{"formula": "orthorhombic Sr₄AgP₁₅", "sg": "Aea2", "xc": "ML-DFT-r2SCAN", "m_e* [m_0]": 1.08}
{"formula": "trigonal SrInSnH", "sg": "P3m1", "xc": "ML-DFT-r2SCAN", "m_e* [m_0]": 0.183}
{"formula": "Cs2AmTe3O12", "sg": "R-3m", "xc": "ML-DFT-r2SCAN", "m_e* [m_0]": 4.0}
{"formula": "MnInO(AsO4)", "sg": "P-1", "xc": "ML-r2SCAN+U", "m_e* [m_0]": 0.36}
{"formula": "CdGaSb3", "sg": "Pna21", "case": "carriers: electrons", "xc": "ML-HSE06 with spin-orbit coupling where it matters, over all directions", "m_e* [m_0]": 0.203}
{"formula": "monoclinic ordered K₃Rb₀.₅Na₁.₅Bi₂O₇", "sg": "P2/c", "xc": "ML-r2SCAN+rVV10", "m_e* [m_0]": 0.82}
{"formula": "monoclinic Nb₄Cu₈MoO₁₈", "sg": "P2₁/c", "xc": "ML-DFT-HSE06", "m_e* [m_0]": 2.77}
{"formula": "orthorhombic Fr₂S₃", "sg": "Cmc2₁", "xc": "ML-r2SCAN+rVV10", "m_e* [m_0]": 0.61}
{"formula": "LiNiVO4", "sg": "Imma", "xc": "ML-r2SCAN+U", "m_e* [m_0]": 3.9}
{"formula": "Al2MgBr8", "sg": "C2/m", "xc": "ML-r2SCAN+rVV10", "m_e* [m_0]": 0.41}
{"formula": "trigonal Hf₃Al₂In₄S₁₅", "sg": "P-3m1", "xc": "ML-r2SCAN+rVV10, without spin-orbit coupling, over all directions", "m_e* [m_0]": 0.55}
{"formula": "trigonal Sr₃MnGe₂O₈", "sg": "P-3m1", "xc": "ML-DFT-r2SCAN", "m_e* [m_0]": 0.40}